ReSi in contact with Ga2AsSb (001) by ML-r2SCAN meta-GGA => γ_int 1.49 J m-2
monolayer ZrS3 on VS2 by ML-r²SCAN+rVV10 => unrelaxed interfacial cleavage energy 0.29 J m-2
In4Se3S (#31) by ML-r²SCAN+rVV10 => average LTC at 300 K excluding isotope scattering, from r2SCAN Boltzmann transport calculations 2.65 W/m-K
Zr4Sc (I4/mmm), (110) surface by ML-RPBE => energy of adsorption of CH3 (GGA-RPBE) -0.07 eV